Machine-learning estimates, not calculations

| Crystal | Space group | System | Method | Remark | Transition level (2−/4−) above Ev [eV] |
|---|---|---|---|---|---|
| HfO2 | Pca21 | Ba on Hf's site next to Sr on Hf's site | ML-predicted HSE06 | shallow levels aren't counted | 1.94 |